Properties predicted by machine learning for materials that may not exist (not first-principles results)

ML-r2SCAN run on Ta₁₂ZnSi₅P₆ (space group P1, no. 1) finished: formation enthalpy = -0.7 eV/atom